{"formula": "ScAl3N4 (010) [Cm] [wurtzite (11-20)] on top of BeAl2O4 (101) [Pnma]", "xc": "ML-r²SCAN+rVV10 with HSE06 band edges", "valence offset (film less substrate) [eV]": 1.89}
{"formula": "Ag3Bi2", "sg": "C2/m", "xc": "ML-HSE06", "predicted band gap [eV]": 0.00}
{"formula": "amorphous Ta89As11 oxide", "xc": "ML-r²SCAN+rVV10", "remark": "a learned potential made the glass", "density [g/cm³]": 7.11}
{"formula": "MgCu2O4", "sg": "No. 88", "xc": "ML-r²SCAN", "mean electron mass [electron masses]": 1.74}
{"formula": "Mg7Be7Ga2Ni7B", "sg": "P-4", "xc": "ML-r²SCAN", "energy of formation [eV per atom]": -0.19}
{"formula": "Sc24Ge5O46(CO2)", "sg": "P2/m", "case": "(101) surface", "xc": "ML-r²SCAN", "ionization potential [eV]": 6.65}
{"formula": "Ce3Hf5ScGe3Os", "sg": "P63/mcm", "xc": "ML-r²SCAN", "plasma frequency [eV]": 2.09}
{"formula": "ZnBeGe2As4", "sg": "No. 82", "case": "Al at the Ge position (Al(Ge))", "xc": "ML-r²SCAN with HSE06 band edges", "remark": "further charges may be stable", "transition level above valence band (0/-1) [eV]": 0.02}
{"formula": "LuLa5As6", "sg": "No. 12", "xc": "ML-r²SCAN+rVV10", "energy of formation [eV per atom]": -1.80}
{"formula": "AlCl3", "sg": "Cmcm", "case": "interstitial Cl", "xc": "ML-r²SCAN with HSE06 band edges", "remark": "further charges may be stable", "transition level above valence band (+1/0) [eV]": 2.03}
{"formula": "HgRhBi2", "sg": "P-4m2", "case": "(113) surface", "xc": "ML-r²SCAN+rVV10", "surface energy [J/m²]": 0.60}
{"formula": "Fm-3m Ar(100) on P-3m1 Cs2PtC2(10-10)", "xc": "ML-r²SCAN+rVV10", "remark": "this method failed a lab check", "work of separation [J/m²]": 0.12}
{"formula": "Ca7Mg2N6", "sg": "C2/m", "xc": "ML-r²SCAN+U", "shear modulus [GPa]": 42.8}
{"formula": "W2K3O7Br", "sg": "No. 194", "xc": "ML-r²SCAN", "static permittivity": 7.6}
{"formula": "Co6Y12Sb", "sg": "No. 204", "xc": "ML-r²SCAN+rVV10, quasi-harmonic to first order", "mean linear thermal expansion at 300 K by r2SCAN [10⁻⁶/K]": 11.0}
{"formula": "Co3Th7", "sg": "No. 186", "case": "(10-11)-oriented surface", "xc": "ML-r²SCAN", "work function [eV]": 3.12}
{"formula": "In (101) [I4/mmm]/Ta5B6 (010) [Cmmm] interface", "xc": "ML-r²SCAN+rVV10", "remark": "this method failed a lab check", "work of separation [J/m²]": 2.60}
{"formula": "Ti7LaN8", "sg": "No. 225", "xc": "ML-r²SCAN", "mean linear thermal expansion at 300 K [ppm/K]": 9.1}
{"formula": "ordered Sr3SbAs0.5P0.5", "sg": "No. 14", "case": "C at the Sb position (C(Sb))", "xc": "ML-DD-RSH-CAM", "remark": "further charges may be stable", "transition level above valence band (0/-1) [eV]": 1.45}
{"formula": "CrSb (10-10) [P6_3/mmc]/CuGaS2 (110) [I-42d] interface", "xc": "ML-r²SCAN+rVV10", "remark": "this method failed a lab check", "work of separation [J/m²]": 0.81}
{"formula": "Ti15Zn8Si5Rh12", "sg": "R-3m", "xc": "ML-PBEsol", "shear modulus [GPa]": 68}
{"formula": "P21/c La2SiO5(100) on P4/nbm BaAl2Te4(100)", "xc": "ML-r²SCAN+rVV10 with HSE06 band edges", "valence offset (film less substrate) [eV]": -1.42}
{"formula": "M'-type TaErO4", "case": "Ta antisite on the Er site (Ta(Er))", "xc": "ML-HSE06", "remark": "further charges may be stable; 4f levels left out", "transition level above valence band (0/-1) [eV]": 5.09}
{"formula": "Sc6PaSe2O3", "sg": "C2/m", "xc": "ML-r²SCAN", "plasma frequency [eV]": 1.95}